Machine-learning estimates, not calculations

| Crystal | Method | Remark | W_sep [J/m^2] |
|---|---|---|---|
| cubic CoGa (110) deposited on tetragonal BaSrTi2O6 (110) [perovskite (100)] | estimated r²SCAN+rVV10 | this method failed a lab check: work of separation | 1.48 |